# Learned estimates of DFT results for possibly hypothetical materials (not simulated directly)

Compound & Symmetry & System & Method & Remark & Result \\
\hline
Ag1 Au1 Br4 & C2/c, monoclinic & silver antisite on the bromine site (Ag$_\text{Br}$), in the growth regime where the defect forms most readily & ML-r2SCAN+rVV10 with HSE06 band edges & further charges may be stable & midgap formation energy 1.23 eV \\
Cl1 Pa1 Rb1 Te2(10$\bar{1}$) surface & P2$_1$/m, monoclinic & - & ML-r2SCAN+rVV10 & - & γ$_{surf}$ 0.28 J/m^2 \\
titania & Fmm2, orthorhombic & rhodium-on-oxygen substitution (Rh$_\text{O}$) & ML-r2SCAN with HSE06 band edges & further charges may be stable & (+1/0) level relative to the valence band maximum 2.71 eV \\
Dy1 Fe10 Re2 & Immm, orthorhombic & - & ML-r2SCAN & - & plasma frequency 2.67 eV \\
In1 O3 Sn1 & P$\bar{3}$1m, trigonal & - & ML-r2SCAN & - & effective mass of electrons 0.236 m_0 \\
tantalum(110)/boron oxide (01$\bar{1}$1) interface & - & - & ML-r2SCAN+rVV10 with HSE06 band edges & - & electron injection barrier 3.28 eV \\
aluminum nitride (10$\bar{1}$0) contacted by lanthanum monoselenide & - & - & ML-r2SCAN & - & interfacial energy 1.80 J/m^2 \\
amorphous Ta$_{0.75}$B$_{0.12}$Cu$_{0.07}$P$_{0.06}$ & - & - & ML-r2SCAN & a learned potential made the glass & density 14.86 g/cm^3 \\
orthorhombic nickel germanide (001) on top of monoclinic Bi$_2$Se$_3$O$_{10}$(110) & - & - & ML-r2SCAN+rVV10 with HSE06 band edges & this method failed a lab check & electron injection barrier 1.27 eV \\
amorphous SiO2/HfO2 with an oxide layer of 75% Be and 25% Gd & - & - & ML-r2SCAN & a learned potential made the glass; this method failed a lab check; the HfO2 is largely crystalline & V$_t$ shift -0.089 V \\
Mg2C & Fm-3m & Fe on Mg's site & ML-HSE06 & further charges may be stable & (0/−1) level relative to the valence band maximum 1.35 eV \\
Ba4Ce2In2O11 & Pm & - & ML-r2SCAN & - & mean κ$_{lat}$ at room temperature with no phonon–isotope scattering (r2SCAN phonon BTE) 1.64 W m⁻¹ K⁻¹ \\
Ca1 La4 Mo1 O10 & Pnma, orthorhombic & - & ML-r2SCAN & - & optical dielectric constant 4.48 \\
C$_{32}$H$_{34}$Cl$_4$O$_6$U$_2$ & P$\bar{1}$, triclinic & - & ML-r2SCAN+rVV10 & - & estimated E$_g$ 2.03 eV \\
Nb5V2FeGe6 & P-4m2 & - & ML-PBEsol & - & bulk resistivity at room temperature 79 uOhm cm \\
amorphous lanthanum zirconium oxynitride (La$_{0.57}$Zr$_{0.43}$O$_{1.044}$N$_{0.447}$) & - & - & ML-r2SCAN+rVV10 & a learned potential made the glass & elastic modulus 93 GPa \\